# Values estimated by a neural network for materials that may not exist (not simulated directly)

ML-r²SCAN, quasi-harmonic to first order run on cadmium titanate [Pmc21, No. 26] finished: mean linear thermal expansion at 300 K by r2SCAN = 9 10⁻⁶/K